Task: estimate the ML-r²SCAN+rVV10 with HSE06 band edges result for scheelite-type CaZnF$_{4}$(101) on a cubic germanium telluride (100) substrate.
Answer: valence offset (film less substrate) -5.42 eV

Q: What does ML-r²SCAN+rVV10 with HSE06 band edges give for R-3m Sb2Te2Se(0001) on Fd-3m Ge(100), fit 2?
A: The valence offset (film less substrate) is -0.35 eV.

Q: What does ML-r²SCAN+rVV10 with HSE06 band edges give for F-43m ScNiBi(110) on P4/nmm BiOF(001)?
A: The valence offset (film less substrate) is 4.10 eV.

Task: estimate the ML-r²SCAN+rVV10 with HSE06 band edges result for F-43m BAs(110) on P21/m ZrS3(001).
Answer: valence offset (film less substrate) 1.17 eV

Task: estimate the ML-r²SCAN+rVV10 with HSE06 band edges result for Pnma LaGaO3(110) on R-3c IrF3(11-20).
Answer: valence offset (film less substrate) -1.36 eV

Task: estimate the ML-r²SCAN+rVV10 with HSE06 band edges result for tetragonal strontium molybdate (001) on an orthorhombic calcium scandate (100) substrate.
Answer: valence offset (film less substrate) -1.74 eV

Task: estimate the ML-r²SCAN+rVV10 with HSE06 band edges result for orthorhombic RbO(011) on a PbFCl-type lanthanum fluorosulfide (001) substrate.
Answer: valence offset (film less substrate) 1.81 eV

Q: What does ML-r²SCAN+rVV10 with HSE06 band edges give for cubic zinc telluride (110) on an orthorhombic strontium bismuth tantalate (100) substrate?
A: The valence offset (film less substrate) is 2.74 eV.

Q: What does ML-r²SCAN+rVV10 with HSE06 band edges give for rhombohedral strontium cyanamide (01$\bar{1}$2) on a cotunnite-type barium hydride (001) substrate, fit 2?
A: The valence offset (film less substrate) is -0.29 eV.

Task: estimate the ML-r²SCAN+rVV10 with HSE06 band edges result for trigonal GST(0001) on a sillenite-type bismuth silicon oxide (100) substrate.
Answer: valence offset (film less substrate) 1.71 eV

Task: estimate the ML-r²SCAN+rVV10 with HSE06 band edges result for Fm-3m RbBr(100) on R-3m Th3N4(0001).
Answer: valence offset (film less substrate) -2.58 eV

Task: estimate the ML-r²SCAN+rVV10 with HSE06 band edges result for orthorhombic CsS(011) on a rhombohedral zirconium dichloride (0001) substrate.
Answer: valence offset (film less substrate) 0.30 eV

Task: estimate the ML-r²SCAN+rVV10 with HSE06 band edges result for orthorhombic germanium difluoride (101) on a rhombohedral GST124(0001) substrate.
Answer: valence offset (film less substrate) -2.42 eV

Q: What does ML-r²SCAN+rVV10 with HSE06 band edges give for orthorhombic aluminum tantalate (010) on a tetragonal SrTiN$_{2}$(001) substrate?
A: The valence offset (film less substrate) is -2.35 eV.

Q: What does ML-r²SCAN+rVV10 with HSE06 band edges give for tetragonal zinc tin arsenide (101) on a monoclinic Ba$_{2}$Bi$_{2}$O$_{5}$(100) substrate?
A: The valence offset (film less substrate) is 1.78 eV.

Task: estimate the ML-r²SCAN+rVV10 with HSE06 band edges result for P2/c ZnWO4(110) on Fm-3m BaO(100).
Answer: valence offset (film less substrate) -3.36 eV

Q: What does ML-r²SCAN+rVV10 with HSE06 band edges give for cubic potassium chloride (100) on a cubic cadmium telluride (100) substrate?
A: The valence offset (film less substrate) is -3.11 eV.

Task: estimate the ML-r²SCAN+rVV10 with HSE06 band edges result for R-3 ZnGeO3(0001) on P6322 CaTa4O11(11-20).
Answer: valence offset (film less substrate) -0.05 eV

Q: What does ML-r²SCAN+rVV10 with HSE06 band edges give for cubic strontium titanate (100) on a rhombohedral thallium antimony telluride (10$\bar{1}$1) substrate?
A: The valence offset (film less substrate) is -2.64 eV.

Q: What does ML-r²SCAN+rVV10 with HSE06 band edges give for trigonal lanthanum oxide (01$\bar{1}$1) on a monoclinic Bi$_{2}$Se$_{3}$O$_{10}$(100) substrate?
A: The valence offset (film less substrate) is 1.18 eV.

Q: What does ML-r²SCAN+rVV10 with HSE06 band edges give for trigonal magnesium chloride (0001) on a terbium oxysulfide (0001) (P$\bar{3}$m1) substrate (remark: 4f levels left out)?
A: The valence offset (film less substrate) is -3.48 eV.

Task: estimate the ML-r²SCAN+rVV10 with HSE06 band edges result for tetragonal copper gallium telluride (110) on an orthorhombic zinc chloride (010) substrate.
Answer: valence offset (film less substrate) 3.32 eV

Q: What does ML-r²SCAN+rVV10 with HSE06 band edges give for P42/mnm MgSb2O6(001) on Pnma Sr2Ge(001)?
A: The valence offset (film less substrate) is -3.00 eV.

Q: What does ML-r²SCAN+rVV10 with HSE06 band edges give for I-42d MgGeP2(110) on P63mc AlN(0001)A?
A: The valence offset (film less substrate) is 2.09 eV.